ML-r2SCAN predicts that Cr3Ni12Sr (P4/mmm, no. 123) has a DOS(EF) of 0.97 per eV per atom.

ML-r2SCAN gives BaSrPb2Fe4O8 (I4/mmm, no. 139) a DOS(EF) of 0.123 per eV per atom.